Note: every value here is a machine-learned estimate of the named method's result; none was calculated or measured. Some random noise has been added.

Within the surrogate HSE06 approximation, the binding energy (positive if they attract) (between neutral defects) for P replacing O next to Ni in an interstitial position (P_O–Ni_i) in cuprite Cu2O takes the value 1.9 eV.
The surrogate HSE06 result for the pairing energy for neutral pair from neutral constituents (positive means attraction) of a complex of a scandium dopant on a germanium site and interstitial scandium (Sc$_{Ge}$–Sc$_{i}$) in tetragonal GeO$_{2}$ is 3.9 eV.
Q: What is the surrogate HSE06 association energy (isolated defects minus complex) for neutral pair from neutral constituents for interstitial Sc next to interstitial Ta in HfO2 (Pca21)? A: -0.5 eV.
Going by surrogate HSE06, the pairing energy for neutral pair from neutral constituents (positive if bound) for the Cr_Ge–Ni_i pair in rutile GeO2 (P4_2/mnm) should be 2.9 eV.
